* bilayer HfO2: ML-r2SCAN+rVV10 (remark: this method failed a lab check) ideal work of separation 0.425 J/m2
* stack of two Ta2SiTe4 monolayers: ML-r2SCAN+rVV10 (remark: this method failed a lab check) ideal work of separation 0.338 J/m2
* stack of two Sn2Bi2S5 monolayers: ML-r2SCAN+rVV10 (remark: this method failed a lab check) ideal work of separation 0.293 J/m2
* stack of two AlGeCl monolayers: ML-r2SCAN+rVV10 (remark: this method failed a lab check) ideal work of separation 0.205 J/m2
* stack of two VBr2 monolayers: ML-r2SCAN+rVV10 (remark: this method failed a lab check) ideal work of separation 0.205 J/m2
* stack of two Li2Sn(OH)6 monolayers: ML-r2SCAN+rVV10 (remark: this method failed a lab check) ideal work of separation 0.463 J/m2
* stack of two ZrTiTe4 monolayers: ML-r2SCAN+rVV10 (remark: this method failed a lab check) ideal work of separation 0.343 J/m2
* stack of two PbMnSe3 monolayers: ML-r2SCAN+rVV10 (remark: this method failed a lab check) ideal work of separation 0.391 J/m2
* stack of two HfNI monolayers: ML-r2SCAN+rVV10 (remark: this method failed a lab check) ideal work of separation 0.277 J/m2
* stack of two YGeCl3 monolayers: ML-r2SCAN+rVV10 (remark: this method failed a lab check) ideal work of separation 0.175 J/m2
* stack of two MnSb2Te4 monolayers: ML-r2SCAN+rVV10 (remark: this method failed a lab check) ideal work of separation 0.314 J/m2
* bilayer LaI2: ML-r2SCAN+rVV10 (remark: this method failed a lab check) ideal work of separation 0.211 J/m2
* stack of two Ni2BiTe2 monolayers: ML-r2SCAN+rVV10 (remark: this method failed a lab check) ideal work of separation 0.443 J/m2
* stack of two La2TiI2 monolayers: ML-r2SCAN+rVV10 (remark: this method failed a lab check) ideal work of separation 0.257 J/m2
* stack of two PdC4N2H4Br2 monolayers: ML-r2SCAN+rVV10 (remark: this method failed a lab check) ideal work of separation 0.275 J/m2
* stack of two Ta2GeTe6 monolayers: ML-r2SCAN+rVV10 (remark: this method failed a lab check) ideal work of separation 0.347 J/m2
* stack of two PtTiS monolayers: ML-r2SCAN+rVV10 (remark: this method failed a lab check) ideal work of separation 0.446 J/m2
* stack of two ScSe3 monolayers: ML-r2SCAN+rVV10 (remark: this method failed a lab check) ideal work of separation 0.380 J/m2
* bilayer ScOBr: ML-r2SCAN+rVV10 (remark: this method failed a lab check) ideal work of separation 0.213 J/m2
* stack of two V2PdSe6 monolayers: ML-r2SCAN+rVV10 (remark: this method failed a lab check) ideal work of separation 0.378 J/m2
* stack of two OsFeTe monolayers: ML-r2SCAN+rVV10 (remark: this method failed a lab check) ideal work of separation 0.406 J/m2
* bilayer ZrTiS4: ML-r2SCAN+rVV10 (remark: this method failed a lab check) ideal work of separation 0.296 J/m2
* stack of two CuS2I monolayers: ML-r2SCAN+rVV10 (remark: this method failed a lab check) ideal work of separation 0.274 J/m2
* stack of two LuTeBr monolayers: ML-r2SCAN+rVV10 (remark: this method failed a lab check) ideal work of separation 0.225 J/m2
* stack of two SrB2Se6 monolayers: ML-r2SCAN+rVV10 (remark: this method failed a lab check) ideal work of separation 0.353 J/m2
* bilayer 1T-Nb2CS2: ML-r2SCAN+rVV10 (remark: this method failed a lab check) ideal work of separation 0.393 J/m2
* bilayer PdPHO3: ML-r2SCAN+rVV10 (remark: this method failed a lab check) ideal work of separation 0.363 J/m2
* stack of two IrTaTe4 monolayers: ML-r2SCAN+rVV10 (remark: this method failed a lab check) ideal work of separation 0.355 J/m2
* stack of two CrNCl3 monolayers: ML-r2SCAN+rVV10 (remark: this method failed a lab check) ideal work of separation 0.161 J/m2
* bilayer Zr2PS2: ML-r2SCAN+rVV10 (remark: this method failed a lab check) ideal work of separation 0.327 J/m2
* stack of two ZrNbS4 monolayers: ML-r2SCAN+rVV10 (remark: this method failed a lab check) ideal work of separation 0.328 J/m2
* bilayer AlGeTe: ML-r2SCAN+rVV10 (remark: this method failed a lab check) ideal work of separation 0.241 J/m2